Calculated results with some random noise added

formula  space group  system  theory  remark  result
diamond cubic Si  Fd-3m  Se on Si's site next to interstitial Si  approximate HSE06  Se_Si–Si_i(0) has rearranged away from the named sites  binding energy of the complex (> 0 is attractive) for EF at the CBM 3.21 eV
InGaZnO4  P2/m  N on O's site next to Sn on Ga's site, an ordered alloy  approximate HSE06  -  binding energy of the complex (> 0 is attractive) for EF at midgap -0.01 eV
diamond-cubic Ge  No. 227  substitutional B adjacent to a H interstitial  approximate HSE06  -  binding energy of the complex (> 0 is attractive) for EF at midgap 1.18 eV
α-quartz SiO2  No. 154  N incorporated on the O sublattice adjacent to N incorporated on the O sublattice  approximate HSE06  the host may rearrange around N_O–N_O(+2)  binding energy of the complex (> 0 is attractive) for N_O• + N_O• → (N_O-N_O)•• 1.8 eV
monoclinic HfO2  -  Ba incorporated on the Hf sublattice adjacent to W incorporated on the Hf sublattice  approximate HSE06  the host may rearrange around Ba_Hf–W_Hf(+3); the host may rearrange around Ba_Hf(+1); a lower state of Ba_Hf(+1) may be missing  binding energy of the complex (> 0 is attractive) for Fermi level at the host's own trapped hole's level -0.51 eV
wurtzite AlN  No. 186  Li incorporated on the Al sublattice adjacent to Ti incorporated on the Al sublattice  approximate HSE06  -  binding energy of the complex (> 0 is attractive) for Li_Al× + Ti_Al• → (Li_Al-Ti_Al)• 0.25 eV
β-Ga2O3  No. 12  Ca incorporated on the Ga sublattice adjacent to In incorporated on the Ga sublattice  approximate HSE06  -  binding energy of the complex (> 0 is attractive) for Fermi level at the host's own trapped hole's level 0.39 eV
wurtzite GaN  P63mc  Mn on Ga's site next to interstitial H  approximate HSE06  -  binding energy of the complex (> 0 is attractive) for Mn_Ga′ + H_i• → (Mn_Ga-H_i)× 0.99 eV
antiferrodistortive SrTiO3  -  Na incorporated on the Sr sublattice adjacent to Sc incorporated on the Ti sublattice  approximate HSE06  sensitive to the host's soft mode; the perfect host can distort, which the reference lacks; the host may rearrange around Na_Sr–Sc_Ti(0)  binding energy of the complex (> 0 is attractive) for Fermi level at the host's own trapped hole's level 0.67 eV
zinc-blende InP  No. 216  Si incorporated on the In sublattice adjacent to Sn incorporated on the In sublattice  approximate HSE06  -  binding energy of the complex (> 0 is attractive) for neutral defects -0.69 eV
Hf1 O4 Zr1  No. 7  H interstitial adjacent to a H interstitial, alloy in an ordered configuration  approximate HSE06  -  binding energy of the complex (> 0 is attractive) for H_i′ + H_i′ → (H_i-H_i)′′ 0.22 eV
diamond (C)  -  substitutional Ge adjacent to substitutional P  approximate HSE06  -  binding energy of the complex (> 0 is attractive) for EF at the VBM -1.97 eV